Output of a DFT surrogate for possibly hypothetical materials.

Task: estimate the ML-r²SCAN+rVV10 result for amorphous (Ta₂O₅)₀.₆₈₁(ZrO₂)₀.₃₁₉ (remark: a learned potential made the glass).
Answer: formation energy E_f -3.13 eV atom⁻¹